SnCdNaKS4 (space group I-4) was studied in ML-HSE06, where its predicted band-gap energy equals 3.0 eV. Within an ML model of an optimally tuned hybrid with spin-orbit coupling, Al2Sr3Se6 (space group R32) is found to have a predicted band-gap energy of 4.2 eV. CaMgO4 (space group C2) was studied in ML-HSE06, where its predicted band-gap energy equals 5.3 eV. Within ML-HSE06, Ba3SbAs (space group Pmmn) is found to have a predicted band-gap energy of 1.1 eV. Within ML-HSE06, TmMg2SbO6 (space group R-3) (remark: 4f levels left out) is found to have a predicted band-gap energy of 5.5 eV. Nb4InTe8 (space group P63/mmc) was studied in ML-HSE06, where its predicted band-gap energy equals 0.0 eV. Within ML-HSE06, Cs2RbScF6 (space group P21/c) is found to have a predicted band-gap energy of 8.8 eV. Sc8FeH6S16O3 (space group Cm) was studied in ML-HSE06+D3, where its predicted band-gap energy equals 2.0 eV. SrUAsF (space group P4/nmm) was studied in ML-HSE06, where its predicted band-gap energy equals 0.0 eV. Within ML-HSE06, ZnMgS2 (space group P3m1) is found to have a predicted band-gap energy of 3.6 eV. Within ML-G0W0 with spin-orbit coupling, Lu10Li10O19 (space group C2) is found to have a predicted band-gap energy of 3.4 eV. Within ML-HSE06, Ti4YBiBa4O15 (space group Cmmm) is found to have a predicted band-gap energy of 3.3 eV. CsRbCd2Cl6 (space group Pmn21) was studied in ML-HSE06, where its predicted band-gap energy equals 3.9 eV. Within ML-HSE06, C25H28O4 (space group P1) is found to have a predicted band-gap energy of 4.2 eV. CoSr2SiO6 (space group R3) was studied in ML-HSE06, where its predicted band-gap energy equals 2.3 eV. NbAgO3 (space group P21/c) was studied in ML-G0W0 with spin-orbit coupling, where its predicted band-gap energy equals 3.2 eV. Within ML-HSE06, CaHg2O3 (space group Pbcn) is found to have a predicted band-gap energy of 2.9 eV. Cr3In2Lu3O12 (space group P21) was studied in ML-G0W0 with spin-orbit coupling, where its predicted band-gap energy equals 3.9 eV. Nb2Ge9Mo2Se31 (space group C2/m) was studied in ML-HSE06, where its predicted band-gap energy equals 0.9 eV. YSb3Te6 (space group P21/m) was studied in ML-DD-RSH-CAM with spin-orbit coupling, where its predicted band-gap energy equals 0.6 eV. Within ML-HSE06, PbMgI4 (space group C2/m) is found to have a predicted band-gap energy of 3.1 eV. Cu2Pr2O5 (space group Pbam) was studied in ML-HSE06 (remark: 4f levels left out), where its predicted band-gap energy equals 3.0 eV. Within ML-HSE06, Al2PbBr2Cl6 (space group P21) is found to have a predicted band-gap energy of 5.2 eV. Within ML-HSE06, RbCsSiGe (space group P1) is found to have a predicted band-gap energy of 1.7 eV. Ag2Ba3P4 (space group C2/m) was studied in ML-HSE06, where its predicted band-gap energy equals 0.0 eV. Within ML-HSE06, La5Sb2Te (space group P4/mmm) is found to have a predicted band-gap energy of 0.0 eV. Ge2P2S6 (space group Pc) was studied in ML-HSE06, where its predicted band-gap energy equals 2.9 eV. Within ML-HSE06, PaY2Li2S6 (space group C2/m) is found to have a predicted band-gap energy of 1.8 eV. C15H23NO (space group P-1) was studied in ML-HSE06, where its predicted band-gap energy equals 4.7 eV. GaCd2AgO4 (space group I-42m) was studied in ML-HSE06, where its predicted band-gap energy equals 0.9 eV. ScTlS2 (space group P63/mmc) was studied in ML-HSE06, where its predicted band-gap energy equals 1.4 eV. Within ML-HSE06, TlLiNa2Br4 (space group Cmcm) is found to have a predicted band-gap energy of 4.6 eV.